Crystal  Space group  System  Theory  Remark  Result
monoclinic Ga3Tl2AlBe3Se10  C2/c  Al-on-Ga antisite, in the growth that favours it most  ML-r2SCAN with HSE06 band edges  further charges may be stable  formation energy ΔEf with the Fermi level at the center of the bandgap 0.02 eV
tetragonal CdCaTe2  P-421m  Te-on-Cd antisite, in the growth that favours it most  ML-r2SCAN with HSE06 band edges  further charges may be stable  formation energy ΔEf with the Fermi level at the center of the bandgap 1.31 eV
monoclinic Ti3Pb2O8  C2/m  Bi replacing Pb, in the growth that favours it most  ML-r2SCAN+rVV10 with HSE06 band edges  further charges may be stable  formation energy ΔEf with the Fermi level at the center of the bandgap -0.20 eV
RaMgP2O7  P-1  Fe on Mg's site, in the growth that favours it most  ML-r2SCAN with HSE06 band edges  further charges may be stable  formation energy ΔEf with the Fermi level at the center of the bandgap 0.34 eV
SrTeO3  C2  interstitial Te, in the growth that favours it most  ML-r2SCAN with HSE06 band edges  further charges may be stable  formation energy ΔEf with the Fermi level at the center of the bandgap 2.93 eV
orthorhombic ordered Hg0.5Zn0.5Se  Pna21  Ce replacing Zn, in the growth that favours it most  ML-r2SCAN+rVV10 with HSE06 band edges  further charges may be stable  formation energy ΔEf with the Fermi level at the center of the bandgap 1.19 eV
cubic magnesium phosphide  -  N replacing P, in the growth that favours it most  ML-r2SCAN with HSE06 band edges  further charges may be stable  formation energy ΔEf with the Fermi level at the center of the bandgap 1.31 eV
CdZnS2  Pmn21  S on Cd's site, in the growth that favours it most  ML-r2SCAN+rVV10 with HSE06 band edges  further charges may be stable  formation energy ΔEf with the Fermi level at the center of the bandgap 1.92 eV
orthorhombic scandium tungstate  -  Ni replacing W, in the growth that favours it most  ML-r2SCAN with HSE06 band edges  further charges may be stable  formation energy ΔEf with the Fermi level at the center of the bandgap 4.81 eV
rynersonite (calcium metatantalate)  -  P interstitial defect  an ML model of the study of a defect (r2SCAN, against HSE06's band edges)  further charges may be stable  defect formation energy at mid-gap under the most favorable growth conditions -0.95 eV
Y15MnO16(O2)8  Cm  Mn vacancy  an ML model of the study of a defect (r2SCAN, against HSE06's band edges)  further charges may be stable  defect formation energy at mid-gap under the most favorable growth conditions 3.20 eV
monoclinic MgSrTeAsF5  P21  missing Sr atom, in the growth that favours it most  ML-r2SCAN with HSE06 band edges  further charges may be stable  formation energy ΔEf with the Fermi level at the center of the bandgap 0.92 eV
Mg2GeS4  Pnma  Zn on Mg's site  an ML model of the study of a defect (r2SCAN, against HSE06's band edges)  further charges may be stable  defect formation energy at mid-gap under the most favorable growth conditions 0.24 eV
La3Al5HfO14  P321  interstitial H  an ML model of the study of a defect (r2SCAN, against HSE06's band edges, with one trapped carrier's self-interaction removed)  further charges may be stable  defect formation energy at mid-gap under the most favorable growth conditions 1.07 eV
tetragonal HfBa2O4  P42/ncm  Fe replacing Hf  an ML model of the study of a defect (r2SCAN, against HSE06's band edges, with one trapped carrier's self-interaction removed)  further charges may be stable  defect formation energy at mid-gap under the most favorable growth conditions 0.29 eV
wurtz-kesterite ZnAg2SiS4  -  As interstitial defect, in the growth that favours it most  ML-r2SCAN with HSE06 band edges  further charges may be stable  formation energy ΔEf with the Fermi level at the center of the bandgap 2.39 eV
cubic AlAs (aluminum arsenide)  F-43m  Si replacing Al, in the growth that favours it most  ML-r2SCAN with HSE06 band edges  further charges may be stable  formation energy ΔEf with the Fermi level at the center of the bandgap 0.33 eV
orthorhombic Zn2AsN3  Cmc21  Li interstitial defect  an ML model of the study of a defect (r2SCAN, against HSE06's band edges)  further charges may be stable  defect formation energy at mid-gap under the most favorable growth conditions 1.17 eV
monoclinic Cu2ZnSiS4 (copper zinc silicon sulfide)  Pc  B replacing Si, in the growth that favours it most  ML-r2SCAN with HSE06 band edges  further charges may be stable  formation energy ΔEf with the Fermi level at the center of the bandgap 0.04 eV
monoclinic GeS2O6  P21/c  missing O atom, in the growth that favours it most  ML-r2SCAN with HSE06 band edges  further charges may be stable  formation energy ΔEf with the Fermi level at the center of the bandgap 1.93 eV
monoclinic HfAg2Te2Se  C2/m  Au replacing Se, in the growth that favours it most  ML-r2SCAN with HSE06 band edges  further charges may be stable  formation energy ΔEf with the Fermi level at the center of the bandgap 1.44 eV
palmierite-type Sr3V2O8  -  missing Sr atom, in the growth that favours it most  ML-r2SCAN with HSE06 band edges  further charges may be stable  formation energy ΔEf with the Fermi level at the center of the bandgap 0.45 eV
Na3AlAs2  P-1  interstitial Na, in the growth that favours it most  ML-r2SCAN+rVV10 with HSE06 band edges  further charges may be stable  formation energy ΔEf with the Fermi level at the center of the bandgap 0.26 eV
tetragonal KCsBr2F2  I4mm  missing Br atom, in the growth that favours it most  ML-r2SCAN with HSE06 band edges  further charges may be stable  formation energy ΔEf with the Fermi level at the center of the bandgap 0.71 eV